Estimated by a model fitted to DFT

Formula & Space group & System & Functional & Remark & Result \\
\hline
wurtzite GaN & P63mc & O_N-Li_i complex & surrogate HSE06 & - & association energy for O_N(+1) + Li_i(+1) + 2 e⁻ → O_N–Li_i(0) -0.33 eV \\
cubic BAs & - & Sn substituting for B in the first coordination shell of Ag at a site normally held by B & surrogate HSE06 & shallow levels aren't counted & transition level above valence band (0/-1) 0.96 eV \\
SiC & F-43m & vacancy-mediated sulfur diffusion, 3C, on C's site, paired with a vacancy of C, charge -2 & estimated r2SCAN & - & migration barrier 4.35 eV \\
wurtzite AlN & - & nearest-neighbour configuration of Na at a site normally held by Al and a single Mn atom replacing Al & surrogate HSE06 & shallow levels aren't counted & -1/-2 level relative to the VBM 2.4 eV \\
diamond-cubic Ge & - & complex formed by an interstitial vanadium atom and a substitutional S dopant & surrogate HSE06 hybrid DFT & shallow levels aren't counted & (0/+) CTL above the VBM 0.6 eV \\
La2O3 & P-3m1 & interstitial niobium diffusion, hexagonal, charge +2 & estimated r2SCAN & - & rate-limiting migration barrier 1.9 eV \\
α-quartz SiO2 & P3221 & Be_i-K_i complex & ML-HSE06 & shallow levels aren't counted & position of the +1/-1 level above the VBM 6.71 eV \\
InGaZnO4 & P2/m & substitutional W on the Zn sublattice beside B in place of one In atom, an ordered alloy & ML-estimated HSE06 & shallow levels aren't counted & transition level above valence band (+3/+2) 2.18 eV \\
zinc-blende InP & F-43m & interstitial H next to interstitial Li & ML-predicted HSE06 & - & binding energy with the Fermi level at the valence band's top -0.23 eV \\
beta-Ga2O3 & - & one Ca atom in place of a host Ga atom in the first coordination shell of interstitial Fe & ML-estimated HSE06 & shallow levels aren't counted & transition level above valence band (+1/0) 2.56 eV \\
anatase TiO2 & - & W on Ti's site next to interstitial Cl & estimated HSE06 & shallow levels aren't counted & E(+3/+2) − E_VBM 2.55 eV \\
tetragonal SrTiO3 & - & As_Ti-Cu_Sr pair & ML-HSE06 & - & stabilization energy of the pair in As_Ti(+1) + Cu_Sr(-1) → As_Ti–Cu_Sr(0) 0.17 eV \\
rutile GeO2 & - & Li on Ge's site next to a vacancy of Ge & surrogate HSE06 & shallow levels aren't counted & transition level above valence band (-2/-3) 1.99 eV \\
monoclinic HfO2 & P21/c & substitutional C on the O sublattice paired with P on the Hf site & ML-HSE06 & - & binding energy with the Fermi level at the host's own trapped hole's level 0.36 eV \\
BeO & - & Br_i(+1), wurtzite & ML-predicted r2SCAN & - & kinetic barrier to long-range diffusion 1.81 eV \\
bulk 2H-MoS2 & - & first-neighbour pair formed by the P_S substitutional defect and a single Ni interstitial & surrogate HSE06 & - & binding energy of the neutral pair 1.43 eV \\
NiSi2 & Fm-3m & F_Si with a neighbouring V_Si, fluorite-type & ML-estimated r2SCAN & - & diffusion barrier 1.71 eV \\
Cu2O & - & Be interstitial in the +2 charge state, cuprite & ML-estimated r2SCAN & - & diffusion barrier 0.5 eV \\
monoclinic ZrO2 & - & N on O's site next to W on Zr's site & ML-estimated HSE06 & shallow levels aren't counted & thermodynamic +6/+4 level above the valence band 1.09 eV \\
zinc-blende GaAs & F-43m & nearest-neighbour pair of Ti substituting for Ga and a single Te atom replacing As & ML-predicted HSE06 & shallow levels aren't counted & +2/+1 level, VBM-referenced 0.21 eV \\
cubic ZnS & - & nearest-neighbour configuration of the Li_Zn substitutional defect and In substituting for Zn & ML-HSE06 & - & binding energy at E_F = the valence band's top 0.49 eV \\
bixbyite In2O3 & - & diffusing Sn interstitials in the +2 charge state & estimated r2SCAN & - & diffusion barrier 1.29 eV \\
AlAs & F-43m & -1 state of interstitial I, zinc-blende & ML-predicted HSE06 & - & diffusion barrier 1.18 eV \\
sinoite (Si2N2O) & - & Sn occupying one Si site next to Ga on the N sublattice & surrogate HSE06 & shallow levels aren't counted & thermodynamic -1/-2 level above the valence band 4.98 eV \\